Machine-learning estimates, not calculations

compound & symmetry & case & method & pair binding energy (> 0 is attractive) for Al$_\text{Mo}^{-2}$ + Sc$_\text{Mo}^{-2}$ -> (Al$_\text{Mo}$-Sc$_\text{Mo}$)$^{-4}$ [eV] \\
\hline
2H-MoS2 & P63/mmc & Al on Mo's site next to Sc on Mo's site & estimated hybrid DFT (HSE06) & -1.26 \\